Compound & Space group & Functional & Result \\
\hline
BaCu$_2$Sb$_4$ & Fddd & ML-r²SCAN+rVV10 & Poisson ratio 0.319 \\
K$_5$Tm$_4$Si$_4$O$_{16}$F & I$\bar{4}$ & ML-DFT (r2SCAN) & total infrared intensity 18947 km/mol \\